Estimates, from a fitted model

ML-estimated high-frequency relative permittivity:
Ho6NbAlO13 = 3.93
In2Se2.94Ir0.06 (No. 169) = 6.9
RbAsO3 = 2.49
K0.7Cs0.3F = 1.98
BaLaAgO3 = 4.43
SrSiS3 (No. 62) = 4.55
Hf0.05Ge3.95N16.42 (No. 63) = 3.55
Rb0.94Na0.06SrO2 (No. 166) = 3.06
Ba2Mg1.6Cu0.4Fe12O22 = 4.88
ZnCs4Sb2 = 5.5
GeI3 = 5.4
Al0.082Ga0.328In0.03B0.56N = 4.41
MgMnAl2O6 = 3.87
MnPH2Se5 = 5.9
NVO2 = 5.01
ytterbium trihydride = 7.3
NdTeO3 (No. 62) = 4.43
molybdenum tetrafluoride = 2.72
AsF3 = 2.27
Al0.23In0.045Ga0.705Sn0.02N = 4.90
Zr2P2RuCl2Br3 = 6.0
O4Sc2Sr = 4.02
Y0.92VBi0.08O4 = 4.05
YIn3Te3As2 = 11.0
Ba4Sn3O10 = 4.05
Ba2RhTaO6 = 5.4
Rb8GeBr4O4 = 2.50
Ho2S2Se = 6.1
PtSe (No. 135) = 11.9
CdH2 = 5.2
Pb0.91Sn0.09Se = 24.4
Al0.87In0.13N = 4.40